Output of a DFT surrogate (not calculations).

We ran ML-HSE06 on the $\mathrm{Mn_{Zn}}$ defect in cation-ordered wurtzite WZn$_3$N$_4$ (remark: further charges may be stable) and found that its (+/0) charge transition level above the VBM is 0.61 eV.
When the $\mathrm{Vac_{N}}$ defect in AlGa$_3$N$_4$ [Pm, monoclinic] is calculated with ML-DD-RSH-CAM (remark: further charges may be stable), the (+/0) charge transition level above the VBM is 3.82 eV.
We ran ML-r2SCAN with HSE06 band edges on Au on Cu's site in AuBi2CuS4 [Cmc21] (remark: further charges may be stable) and found that its (+/0) charge transition level above the VBM is 0.58 eV.
We ran ML-r2SCAN with HSE06 band edges on Mg on Cu's site in AgCuHgSiS4 [I-4] (remark: further charges may be stable) and found that its (+/0) charge transition level above the VBM is 1.41 eV.
We ran ML-r2SCAN with HSE06 band edges on Si on Al's site in ZnInAlO4 [Cmcm] (remark: further charges may be stable) and found that its (+/0) charge transition level above the VBM is 3.29 eV.
We ran ML-DD-RSH-CAM on the $\mathrm{In_{i}}$ defect in In$_2$Te$_3$ [Cc, monoclinic] (remark: further charges may be stable) and found that its (+/0) charge transition level above the VBM is 1.43 eV.
We ran ML-r2SCAN+rVV10 with HSE06 band edges on the $\mathrm{Mg_{Cu}}$ defect in CuKS [Pnma, orthorhombic] (remark: further charges may be stable) and found that its (+/0) charge transition level above the VBM is 1.94 eV.
When Ce on Mg's site in MgMoO4·H2O [P-1] is calculated with ML-HSE06 (remark: further charges may be stable), the (+/0) charge transition level above the VBM is 4.88 eV.
When the $\mathrm{W_{Sb}}$ defect in half-Heusler PtTbSb is calculated with ML-DD-RSH-CAM (remark: further charges may be stable; 4f levels left out), the (+/0) charge transition level above the VBM is 0.10 eV.
We ran ML-HSE06 on the $\mathrm{N_{S}}$ defect in Sr$_2$P$_2$S$_6$ [P2$_1$/c, monoclinic] (remark: further charges may be stable) and found that its (+/0) charge transition level above the VBM is 0.81 eV.
When Cu on Ti's site in Cu2Ti5O11 [C2/m] is calculated with ML-DD-RSH-CAM (remark: further charges may be stable), the (+/0) charge transition level above the VBM is 0.33 eV.
We ran ML-HSE06 on the $\mathrm{Sn_{In}}$ defect in PuInAg$_2$S$_4$ [I-4, tetragonal] (remark: further charges may be stable) and found that its (+/0) charge transition level above the VBM is 1.23 eV.
When Ti on Ba's site in BaMoO4 [I41/a] is calculated with ML-HSE06 (remark: further charges may be stable), the (+/0) charge transition level above the VBM is 4.15 eV.
We ran ML-HSE06 on the $\mathrm{Nb_{Hf}}$ defect in Sr$_7$HfB$_6$O$_{18}$ [R-3, rhombohedral] (remark: further charges may be stable) and found that its (+/0) charge transition level above the VBM is 3.15 eV.
When N on O's site in K3OI [Pm-3m] is calculated with ML-HSE06 (remark: further charges may be stable), the (+/0) charge transition level above the VBM is 0.90 eV.
We ran ML-r2SCAN with HSE06 band edges on the $\mathrm{O_{i}}$ defect in C$_9$H$_{11}$NO$_4$S [P2$_1$, monoclinic] (remark: further charges may be stable) and found that its (+/0) charge transition level above the VBM is 0.62 eV.
We ran ML-HSE06 on the $\mathrm{F_{S}}$ defect in defect-spinel Al$_2$S$_3$ (remark: further charges may be stable) and found that its (+/0) charge transition level above the VBM is 2.55 eV.
We ran ML-HSE06 on the $\mathrm{O_{i}}$ defect in Ca$_4$H$_6$O [P4$_2$/nmc, tetragonal] (remark: further charges may be stable) and found that its (+/0) charge transition level above the VBM is 0.64 eV.
When the $\mathrm{La_{Ba}}$ defect in Mg$_2$BaAs$_2$ [P-3m1, trigonal] is calculated with ML-HSE06 (remark: further charges may be stable), the (+/0) charge transition level above the VBM is 1.67 eV.
When the $\mathrm{Ag_{i}}$ defect in ScAgS$_2$ [Pna2$_1$, orthorhombic] is calculated with ML-HSE06 (remark: further charges may be stable), the (+/0) charge transition level above the VBM is 2.58 eV.
We ran ML-r2SCAN+rVV10 with HSE06 band edges on the $\mathrm{Pd_{Mg}}$ defect in Mg$_7$CaLi$_8$P$_8$ [F-43m, cubic] (remark: further charges may be stable) and found that its (+/0) charge transition level above the VBM is 0.47 eV.
We ran ML-HSE06 on interstitial Te in Sr(TeCN)2 [C2/c] (remark: further charges may be stable) and found that its (+/0) charge transition level above the VBM is 0.68 eV.
We ran ML-DD-RSH-CAM on the $\mathrm{Cl_{Te}}$ defect in WTe$_2$ [P6$_3$/mmc, hexagonal] (remark: further charges may be stable) and found that its (+/0) charge transition level above the VBM is 0.90 eV.
We ran ML-r2SCAN+rVV10 with HSE06 band edges on the $\mathrm{Te_{Cd}}$ defect in ZnCd$_3$Te$_4$ [I-42m, tetragonal] (remark: further charges may be stable) and found that its (+/0) charge transition level above the VBM is 0.44 eV.